ML estimates for possibly hypothetical materials:

Calculations on Al5C3N(0001) contacted by Ru(10-11) with ML-r²SCAN+rVV10 with HSE06 band edges (remark: this method failed a lab check) yield a φ_Bn of 0.71 eV.
With ML-r²SCAN+rVV10 with HSE06 band edges, we obtain for Ba3V2O8(0001) contacted by Cu3Al(021) (remark: this method failed a lab check) a φ_Bn of 1.46 eV.
With ML-r²SCAN+rVV10 with HSE06 band edges, we obtain for BaCu2O2(001) contacted by NbAu2(11-20), coincidence cell 2 (remark: this method failed a lab check) a φ_Bn of 0.84 eV.
With ML-r²SCAN+rVV10 with HSE06 band edges, we obtain for AlSb(100) contacted by Co2AlSi2(11-20) (remark: this method failed a lab check) a φ_Bn of 1.09 eV.
Calculations on NaBr(100) contacted by Mo(100) with ML-r²SCAN+rVV10 with HSE06 band edges (remark: this method failed a lab check) yield a φ_Bn of 0.72 eV.
With ML-r²SCAN+rVV10 with HSE06 band edges, we obtain for Cu2SnS3(010) contacted by Hf(10-11) (remark: this method failed a lab check) a φ_Bn of -0.13 eV.
Calculations on ZnO2H2(001) contacted by ThNi2(10-10) with ML-r²SCAN+rVV10 with HSE06 band edges (remark: this method failed a lab check) yield a φ_Bn of 0.97 eV.
Calculations on rhombohedral BaTiO3(11-20) contacted by CoSn2(101) with ML-r²SCAN+rVV10 with HSE06 band edges (remark: this method failed a lab check) yield a φ_Bn of 0.26 eV.
With ML-r²SCAN+rVV10 with HSE06 band edges, we obtain for YN(100) contacted by TiAl(110) (remark: this method failed a lab check) a φ_Bn of -0.27 eV.
Calculations on ZnGa2O4(110) contacted by Cd(0001) with ML-r²SCAN+rVV10 with HSE06 band edges (remark: this method failed a lab check) yield a φ_Bn of 0.56 eV.
With ML-r²SCAN+rVV10 with HSE06 band edges, we obtain for SiO2(100) (P4_12_12) contacted by FeRh(110) (remark: this method failed a lab check) a φ_Bn of 3.61 eV.
With ML-r²SCAN+rVV10 with HSE06 band edges, we obtain for AlSb(110) contacted by In(001) (remark: this method failed a lab check) a φ_Bn of 1.06 eV.
With ML-r²SCAN+rVV10 with HSE06 band edges, we obtain for LaCuOSe(101) contacted by TiW(110) [bcc (110)] (remark: this method failed a lab check) a φ_Bn of 1.07 eV.
With ML-r²SCAN+rVV10 with HSE06 band edges, we obtain for Ba5Ta4O15(0001) contacted by RuO2(100) (remark: this method failed a lab check) a φ_Bn of 3.41 eV.
With ML-r²SCAN+rVV10 with HSE06 band edges, we obtain for SrTiO3(100) contacted by SrSn(111) (remark: this method failed a lab check) a φ_Bn of 0.10 eV.
Calculations on LiZnP(110) contacted by Pd(111) with ML-r²SCAN+rVV10 with HSE06 band edges (remark: this method failed a lab check) yield a φ_Bn of 0.92 eV.
Calculations on TiPtGe(110) contacted by RuAl(100) with ML-r²SCAN+rVV10 with HSE06 band edges (remark: this method failed a lab check) yield a φ_Bn of 1.04 eV.
With ML-r²SCAN+rVV10 with HSE06 band edges, we obtain for GaAs(110) contacted by LiPd(0001) (remark: this method failed a lab check) a φ_Bn of 0.68 eV.
With ML-r²SCAN+rVV10 with HSE06 band edges, we obtain for AlN(10-10) contacted by MgAu(110), coincidence cell 2 (remark: this method failed a lab check) a φ_Bn of 3.04 eV.
Calculations on In2Ge2O7(111) contacted by Sc2C(01-11) with ML-r²SCAN+rVV10 with HSE06 band edges (remark: this method failed a lab check) yield a φ_Bn of -0.21 eV.
With ML-r²SCAN+rVV10 with HSE06 band edges, we obtain for ZrS3(001) contacted by LuIr2(111) (remark: this method failed a lab check) a φ_Bn of 0.09 eV.
Calculations on Cu2HgSiSe4(010) contacted by PtSe2(0001) with ML-r²SCAN+rVV10 with HSE06 band edges (remark: this method failed a lab check) yield a φ_Bn of 0.32 eV.
Calculations on NaRhO2(0001) contacted by TaP(103) with ML-r²SCAN+rVV10 with HSE06 band edges (remark: this method failed a lab check) yield a φ_Bn of 2.09 eV.
Calculations on P4/mmm FePt(101) on P63mc BeO(10-10), fit 3 with ML-r²SCAN+rVV10 with HSE06 band edges (remark: this method failed a lab check) yield a φ_Bn of 5.22 eV.
Calculations on MgSb2O6(001) contacted by TiRu(110) with ML-r²SCAN+rVV10 with HSE06 band edges (remark: this method failed a lab check) yield a φ_Bn of 0.13 eV.
Calculations on CuSbS2(001) contacted by TiW(110) [bcc (110)] with ML-r²SCAN+rVV10 with HSE06 band edges (remark: this method failed a lab check) yield a φ_Bn of 0.67 eV.
Calculations on AgAuF4(110) contacted by Pd(110) with ML-r²SCAN+rVV10 with HSE06 band edges (remark: this method failed a lab check) yield a φ_Bn of 1.03 eV.
With ML-r²SCAN+rVV10 with HSE06 band edges, we obtain for cubic CdSe(110) contacted by WSi2(101) (remark: this method failed a lab check) a φ_Bn of -0.34 eV.
Calculations on SrGeO3(11-1) contacted by Na(100) with ML-r²SCAN+rVV10 with HSE06 band edges (remark: this method failed a lab check) yield a φ_Bn of 0.19 eV.
Calculations on monoclinic Ga2O3(100) contacted by TiAl3(101) with ML-r²SCAN+rVV10 with HSE06 band edges (remark: this method failed a lab check) yield a φ_Bn of 0.05 eV.
With ML-r²SCAN+rVV10 with HSE06 band edges, we obtain for InF3(01-12) contacted by Au(110) (remark: this method failed a lab check) a φ_Bn of 1.37 eV.
Calculations on Si(100) contacted by HfGe2(010) with ML-r²SCAN+rVV10 with HSE06 band edges (remark: this method failed a lab check) yield a φ_Bn of 0.53 eV.